Estimated by a model fitted to DFT

## α-Ga(111) on fcc Al(100)
surrogate r²SCAN+rVV10 results
interface separation energy: 1.66 J/m2

## tetragonal Cu2CdSiTe4(103) on orthorhombic Rb2ZnCl4(001)
surrogate r²SCAN+rVV10 results
interface separation energy: 0.29 J/m2

## orthorhombic IrGe(011) on tetragonal Ba2ZnN2(110)
surrogate r²SCAN+rVV10 results
remark: this method failed a lab check: work of separation
interface separation energy: 1.95 J/m2

## Ca(111) on CoSi(001) (FeSi structure)
surrogate r²SCAN+rVV10 results
remark: this method has passed no lab check, and failed one on pairs that react
work of interfacial separation per unit area: 2.57 J/m2

## hexagonal Ta2AlC(0001) on hexagonal CdS(0001)A
surrogate r²SCAN+rVV10 results
remark: this method failed a lab check: work of separation
interface separation energy: 3.22 J/m2

## hexagonal PdTe(10-10) on cubic MgAg(100)
surrogate r²SCAN+rVV10 results
interface separation energy: 1.49 J/m2

## L12 Ni3Si(110) on trigonal Li2ZrF6(10-10)
surrogate r²SCAN+rVV10 results
remark: this method failed a lab check: work of separation
interface separation energy: 0.63 J/m2

## hexagonal Ti2GaC(0001) on orthorhombic Pd7Se4(110)
surrogate r²SCAN+rVV10 results
interface separation energy: 4.36 J/m2